# A fitted model's guesses for possibly hypothetical materials (not calculations)

When amorphous C85B15 at 2.901 g/cm³ is calculated with ML-r2SCAN+rVV10 (remark: a learned potential made the glass), the formation energy per atom (E_form) is 0.6 eV atom⁻¹.
We ran ML-r2SCAN on Cs3B6H12O4Br (No. 186) (remark: without LO-TO splitting) and found that its highest Γ-point phonon frequency is 2794 cm-1.